ML estimates for real and hypothetical materials:

melt-quenched amorphous Si–Ta–Te–O–N (29.5 at.% Si, 3.8 at.% Ta, 1.4 at.% Te, 52.8 at.% O and 12.4 at.% N) by ML-DFT-r2SCAN (remark: a learned potential made the glass) => total dielectric constant (electronic + ionic) 5.9